Estimates, from a fitted model

For each compound: ML-estimated thermal conductivity [W/(cm K)]; ML-estimated atomic volume Ω [Å³]
FNiPSr = 0.069, 16.74
Bi3(BO3)S3 = 0.0100, 18.53
Pr6MnSb2P2O20 = 0.0221, 13.31
Bi2Te1.8099Se0.01S1.1192I0.02 = 0.0074, 31.0
CaO₄Sr₃ = 0.054, 16.24
Zr₀.₄₁Ti₀.₅₉CoSb = 0.129, 17.66
Al₂C₂Ca = 0.201, 13.13
MgMnPd = 0.276, 16.39
Ni₀.₅₉Sb₀.₄₁ = 0.238, 15.66
Ca₄ErLa₃O₁₀ = 0.0141, 15.32
O₉Se₂Zn₃ = 0.0322, 13.03
CoIr₂S₄ = 0.081, 16.61
BeH₄N₂ = 0.052, 8.26
La₂NiO₁₉Ta₂Te₅ = 0.0127, 14.44
ZnSiSb2 = 0.128, 27.0
Pt₃RbSb₇ = 0.054, 26.3